* Mo6 Nb2 O15 Te5 (space group P2/c): ML-r2SCAN+U static dielectric constant ε_0 16.8
* Co1 O8 S2 V1 (space group R-3): ML-r2SCAN+U and HSE06 static dielectric constant ε_0 7.8
* La1 N5 Sr3 W1 (space group P1): ML-DFT (r2SCAN) static dielectric constant ε_0 16.1
* B2 La4 Mg1 O12 Si1 (space group R-3): ML-DFT (r2SCAN) static dielectric constant ε_0 20.8
* Mg4 O9 Sb2 (space group P-1): ML-DFT (r2SCAN) static dielectric constant ε_0 9.7
* KVSnP2HO6 (space group P21/c): ML-r2SCAN+U and HSE06 static dielectric constant ε_0 8.1
* B11 Li6 O22 Rb5 (space group C2): ML-DFT (r2SCAN) static dielectric constant ε_0 6.26
* La2Si3O9 (space group P63/m): ML-hybrid DFT (HSE06) static dielectric constant ε_0 9.2